Estimated by a model fitted to DFT

According to estimated r2SCAN+rVV10, InP(100)/RbO(001) has a work of separation of 0.34 J/m^2. At the estimated r2SCAN+rVV10 level, Sb(0001) on a Li<sub>2</sub>CO<sub>3</sub>(001) substrate (remark: this method failed a lab check: a work of adhesion's change between two substrates) shows a work of separation of 0.23 J/m^2. At the estimated r2SCAN+rVV10 level, Pd<sub>13</sub>Te<sub>3</sub>(111)/LaRh<sub>2</sub>(111) shows a work of separation of 3.68 J/m^2. At the estimated r2SCAN+rVV10 level, Cs2PtCl6(110) [Fm-3m] covered by CdS(11-20) [P63mc] shows a work of separation of 0.18 J/m^2.